ML estimates for materials that may not exist:

When Li₂AgAlAs₂ [I4̄2d] is calculated with ML-HSE06, the predicted energy band gap is 1.55 eV.
When Pt5Ge4 [I4/m] is calculated with ML-r2SCAN, the ρ(300 K) is 38.5 μΩ cm.
When the InAs/InₓAl₁₋ₓSb (x = 0.625) heterojunction on a (001) In₀.₆₂₅Al₀.₃₇₅As substrate is calculated with ML-HSE06 + SOC (remark: this method failed a lab check), the valence-band edge of the first layer above that of the second layer is -0.76 eV.
When AuSb₂ deposited on AlSb(110) is calculated with ML-r²SCAN with HSE06 band edges (remark: this method failed a lab check), the electron injection barrier is 1.03 eV.
When the LaAlₓIn₁₋ₓO₃ (x = 0.5)/BaₓSr₁₋ₓTiO₃ (x = 0.5) heterojunction on a (001) AgTaO₃ substrate is calculated with an ML model of a dielectric-dependent hybrid + SOC (remark: this method failed a lab check), the valence-band edge of the first layer above that of the second layer is -0.41 eV.
We ran ML-r2SCAN on the (202̄1) Pa₂AuAl₃ surface [P6₃/mmc] and found that its γ_surf is 1.55 J/m².
We ran ML-r2SCAN on the (011) BiTeS surface [P1̄] and found that its IP is 5.12 eV.
When the (010) HgCa₂Se₃ surface [Cc] (from the bulk band edges) is calculated with ML-r²SCAN+rVV10, the IP is 5.75 eV.